Surrogate-model predictions

an Ir (110)/CaF2 (111) stack was studied in ML-estimated r²SCAN+rVV10 (remark: this method failed a lab check: work of separation), where its work of separation equals 0.6 J/m².

Within ML-estimated r²SCAN+rVV10, a Ta2Ni (101)/ZrPtGe (100) stack is found to have a work of separation of 4.1 J/m².

P21/m HfSe3(001) on P42/mnm MgF2(110) was studied in ML-estimated r²SCAN+rVV10, where its work of separation equals 0.22 J/m².

Within ML-estimated r²SCAN+rVV10, Fm-3m Pb(110) on I4/mcm CoSn2(101) is found to have a work of separation of 1.22 J/m².

Within ML-estimated r²SCAN+rVV10, Pm-3m VTc(110) on P-3m1 PtTe2(0001) is found to have a work of separation of 2.06 J/m².

a ScPt3 (110)/CaNb2O4 (100) stack was studied in ML-estimated r²SCAN+rVV10 (remark: this method failed a lab check: work of separation), where its work of separation equals 2.21 J/m².

Within ML-estimated r²SCAN+rVV10, a ZnSb (010)/MgB7 (010) stack is found to have a work of separation of 2.33 J/m².

a PaN (111)/Al (110) stack was studied in ML-estimated r²SCAN+rVV10, where its work of separation equals 2.76 J/m².

Within ML-estimated r²SCAN+rVV10, a Pd2Ge (11-21)/TiSb2 (112) stack is found to have a work of separation of 1.98 J/m².

P41212 Ti5Si4(001) on Pm-3m ZrRu(100) was studied in ML-estimated r²SCAN+rVV10, where its work of separation equals 4.87 J/m².

a TmAu (110)/Sr2Nb2O7 (010) stack was studied in ML-estimated r²SCAN+rVV10 (remark: this method failed a lab check: work of separation), where its work of separation equals 1.54 J/m².

Within ML-estimated r²SCAN+rVV10, a Ca3VN3 (010)/AlPO4 (0001) stack is found to have a work of separation of 2.3 J/m².